Machine-learning estimates, not calculations

N-terminated tungsten carbide-type TaN (0001)/Pd (001) interface by surrogate r2SCAN+rVV10 (remark: this method has passed no lab check, and failed one on pairs that react) => interfacial cleavage energy 2.6 J/m2
Pm-3m YbPd (111)/P6/mmm NbB2 (0001) stack by surrogate r2SCAN+rVV10 => work of separation (WoS) 3.7 J/m2
Cmcm YSi (001)/P63/mcm Hf5Al3N (10-10) stack by surrogate r2SCAN+rVV10 => work of separation (WoS) 2.2 J/m2
Pm-3m LaSn3(100) on Pa-3 SrN2O6(100) by surrogate r2SCAN+rVV10 (remark: this method failed a lab check: work of separation) => work of separation (WoS) 0.9 J/m2
Pm-3n Nb3Te (110)/P63/mmc K3Bi (0001) stack by surrogate r2SCAN+rVV10 (remark: this method failed a lab check: work of separation) => work of separation (WoS) 0.9 J/m2
Fm-3m PtIn2(110) on Fm-3m SrO(100) by surrogate r2SCAN+rVV10 (remark: this method failed a lab check: work of separation) => work of separation (WoS) 0.7 J/m2
P-6m2 MoP (0001)/P-3m1 Ti2O (0001) stack by surrogate r2SCAN+rVV10 => work of separation (WoS) 5.4 J/m2
Pm-3m SrTl(110) on R-3m Ba2NF(01-12) by surrogate r2SCAN+rVV10 (remark: this method failed a lab check: work of separation) => work of separation (WoS) 0.4 J/m2
P4/mmm CoPt (001)/Pm-3m Ni3Si (111) stack by surrogate r2SCAN+rVV10 => work of separation (WoS) 4.4 J/m2
Cmcm BaPd (111)/P63/mmc InGaO3 (10-10) stack by surrogate r2SCAN+rVV10 (remark: this method failed a lab check: work of separation) => work of separation (WoS) 1.6 J/m2
Cmcm SrSn(010) on P-1 CaGe2O5(010) by surrogate r2SCAN+rVV10 (remark: this method failed a lab check: work of separation) => work of separation (WoS) 0.8 J/m2
R-3m Bi (01-12)/P6/mmm CoSn (10-10) stack by surrogate r2SCAN+rVV10 => work of separation (WoS) 1.5 J/m2
P63/mmc Os (0001)/Pm-3m Ni3Ge (100) stack by surrogate r2SCAN+rVV10 => work of separation (WoS) 5.6 J/m2
Pm-3m CuAu3(110) on F-43m InP(110) by surrogate r2SCAN+rVV10 (remark: this method failed a lab check: work of separation) => work of separation (WoS) 1.9 J/m2
P63/mmc Nb2AlC (0001)/Cmcm SrSn (111) stack by surrogate r2SCAN+rVV10 => work of separation (WoS) 2.7 J/m2